Machine-learning estimates (not simulated directly)

We ran ML-r2SCAN+rVV10 with HSE06 band edges on Cd vacancy in Cu2CdGeTe2Se2 (C2) (remark: further charges may be stable) and found that its (0/-) thermodynamic transition level above the valence band edge is 0.03 eV. We ran ML-HSE06 on a silver vacancy (VAg) in silver copper zirconium sulfide AgCuZrS3 (Cmcm, orthorhombic) (remark: further charges may be stable) and found that its (0/-) thermodynamic transition level above the valence band edge is 0.00 eV.